Predictions of a model fitted to DFT for known or invented materials (not simulated directly)

1. (111) YBiOS2 surface [P4/nmm]: ML-r2SCAN+rVV10 ionization energy 4.8 eV
2. (100) ordered Cs0.5Li0.5C surface [Pnma]: ML-r2SCAN+rVV10 ionization energy 4.1 eV
3. (010) MnMgPCl surface [Pna2_1]: ML-r2SCAN+rVV10 ionization energy 4.8 eV
4. (111) Ti3Ni4Bi4 surface [I2_13]: ML-r2SCAN+D4 ionization energy 4.4 eV
5. (130) LiBaNpN3 surface [Cmcm]: ML-DFT-r2SCAN ionization energy 2.5 eV
6. (010) Bi2Mo3Se12 surface [C2/c]: ML-r2SCAN+U ionization energy 5.5 eV
7. (110) anti-bixbyite Mg3N2 surface: ML-DFT-r2SCAN ionization energy 4.0 eV
8. (010) Sr(NO3)2 surface [P2_1/c]: ML-r2SCAN+U+rVV10 ionization energy 7.9 eV
9. (001) Zr3BN5 surface [C2/m]: ML-DFT-r2SCAN ionization energy 5.7 eV
10. (100) LiSrOF surface [Pnma]: ML-DFT-r2SCAN ionization energy 4.4 eV
11. (111) Rb2ScH5 surface [P4/mmm]: ML-DFT-r2SCAN ionization energy 4.0 eV
12. (511) ZnBe2S3 surface [Fdd2]: ML-DFT-r2SCAN ionization energy 6.6 eV
13. (150) MnScAlS4 surface [C222]: ML-DFT-r2SCAN ionization energy 5.9 eV
14. CsHf2N3 [R3m], (10-14) surface: ML-DFT-r2SCAN ionization energy 2.8 eV
15. (01-18) Ca2ZrPbN4 surface [R-3m]: ML-r2SCAN+rVV10 ionization energy 3.9 eV
16. ZnCd2S3 [Cc], (010) surface: ML-r2SCAN+rVV10 ionization energy 6.3 eV
17. (010) Ag2BeSiSe4 surface [Pc]: ML-r2SCAN+rVV10 ionization energy 5.9 eV
18. (103) AmSiO4 surface [I4_1/amd]: ML-DFT-r2SCAN ionization energy 6.6 eV
19. (110) Mg27SSe26 surface [F-43m]: ML-DFT-r2SCAN ionization energy 6.4 eV
20. (20-1) MgV2O6 surface [C2/m]: ML-DFT-r2SCAN ionization energy 9.0 eV
21. (001) TlIn5S7 surface [P2_1/m]: ML-r2SCAN+rVV10 ionization energy 5.5 eV
22. (CS2)(S12) [R-3m], (01-12) surface: ML-r2SCAN+rVV10 ionization energy 6.0 eV
23. (101) ZnFe2GeN4 surface [I-42m]: ML-DFT-r2SCAN ionization energy 5.1 eV
24. BaNd2Ir2H12Se [P21/m], (101) surface: ML-DFT-r2SCAN (remark: 4f levels left out) ionization energy 4.9 eV
25. Al2SiTe [I-42d], (110) surface: ML-DFT-r2SCAN ionization energy 5.1 eV
26. (010) LiSr3MgSi2S7 surface [Cc]: ML-DFT-r2SCAN ionization energy 4.0 eV
27. (010) K4Ga2Te5 surface [Pbam]: ML-r2SCAN+rVV10 ionization energy 3.6 eV
28. (1-10) SrSiTeO6 surface [P-1]: ML-DFT-r2SCAN ionization energy 6.5 eV
29. (10-10) CaNiOSe surface [P6_3mc]: ML-r2SCAN+rVV10 ionization energy 4.9 eV
30. ScGeH3CO3 [R-3], (0001) surface: ML-DFT-r2SCAN ionization energy 5.9 eV
31. (100) Ca2SnTe4 surface [C2/m]: ML-r2SCAN+rVV10 ionization energy 5.3 eV
32. (110) BaSr(CN2)Cl2 surface [Cm]: ML-DFT-r2SCAN ionization energy 5.8 eV